Predictions of a model fitted to DFT for known or invented materials (not first-principles results):

Formula; Symmetry; Case; Theory; Lattice thermal conductivity (c) [W/(m K)]
Hf7Zr3O20; Cmmm, no. 65; 300 K; ML-r²SCAN; 12.1
NaHfOTe2; C2/m; at 300 K; ML-r²SCAN; 1.31
CdNa4Br6; R-3c, no. 167; 300 K; ML-r2SCAN+rVV10; 0.64
Ga4BeS7; Imm2, no. 44; 300 K; ML-r2SCAN+rVV10; 9.9
MoW3Se8; P-6m2, no. 187; 300 K; ML-r2SCAN+rVV10; 1.38
Sc2Te3O12; R-3, no. 148; 300 K; ML-r²SCAN; 5.2
Sr3P2O8; R-3c; at 300 K; ML-r2SCAN+rVV10; 1.59
AlHg2AgS4; I-42m, no. 121; 300 K; ML-r2SCAN+rVV10; 0.41
HfGeS4; P-3, no. 147; 300 K; ML-r2SCAN+rVV10; 1.40
Mn2Si2Se3S3; P4/mmm, no. 123; 300 K; ML-r2SCAN+rVV10; 1.42
Li2CaHfF8; I-4; at 300 K; ML-r²SCAN; 3.9
Bi3V2TaCa3O15; P3m1, no. 156; 300 K; ML-r²SCAN; 1.09
Ga4C2SeTe; I-4, no. 82; 300 K; ML-r²SCAN; 15.8
RaSi2B2O8; Pnma, no. 62; 300 K; ML-r²SCAN; 3.9
EuV(PO4)2; C2/m; at 300 K; ML-r2SCAN+U; 3.23
SnEuKS4; P2_1, no. 4; 300 K; ML-r²SCAN; 0.59